Surrogate-model predictions

Pd(i) [0] in rhombohedral YOF was studied in ML-HSE06, where its migration barrier equals 1.16 eV.

Within ML-HSE06, I_i in the -1 charge state in Al2O3 (corundum) is found to have a migration enthalpy of 1.53 eV.